Values estimated by a neural network for materials that may not exist:

crystal & space group & method & result \\
\hline
Al₄As₂Se₅S₂ & P2₁ & ML-r²SCAN & high-frequency dielectric constant ε_∞ (r2SCAN) 5.99 \\
CrFeO₂ & R3̄m & ML-HSE & clamped-ion dielectric permittivity ε(∞) 6.06 \\
KTbMo2O8 & Pbcn & ML-HSE & clamped-ion dielectric permittivity ε(∞) 3.20 \\
CdAlSbSe & Pca21 & ML-r²SCAN & high-frequency dielectric constant ε_∞ (r2SCAN) 8.1 \\
ordered K₀.₂₅Na₀.₇₅BaO₂ & R3̄m & ML-r²SCAN & high-frequency dielectric constant ε_∞ (r2SCAN) 3.40 \\
Li₄Ni₃Co(PO₄)₄ & Pm & ML-HSE06, on the structure from r²SCAN+U & clamped-ion dielectric permittivity ε(∞) 2.94 \\
ordered Sr₀.₅Ca₀.₅HgO₂ & R3̄m & ML-HSE & clamped-ion dielectric permittivity ε(∞) 3.65 \\
Na2CrO3 & Cc & ML-r²SCAN & clamped-ion dielectric permittivity ε(∞) 3.60 \\
ordered CuBTe₀.₂₅Se₁.₇₅ & P2 & ML-HSE & clamped-ion dielectric permittivity ε(∞) 7.96 \\
CuAuSe & C2/c & ML-HSE & clamped-ion dielectric permittivity ε(∞) 10.2 \\
BaCoO₂ & Cmcm & ML-HSE & clamped-ion dielectric permittivity ε(∞) 4.21 \\
Hf₅O₄N₄ & Immm & ML-r²SCAN & high-frequency dielectric constant ε_∞ (r2SCAN) 5.55 \\
SrBi₄S₇ & Cm & ML-r²SCAN and r²SCAN+rVV10 & clamped-ion dielectric permittivity ε(∞) 9.9 \\
RbPrF4 & Pnma & ML-r²SCAN & clamped-ion dielectric permittivity ε(∞) 2.34 \\
Ba₂(NO₃)(OH)₃ & P6̄2m & ML-r²SCAN and HSE06 & clamped-ion dielectric permittivity ε(∞) 2.63 \\
Rb2SrP4O12 & I-4 & ML-r²SCAN & clamped-ion dielectric permittivity ε(∞) 2.35 \\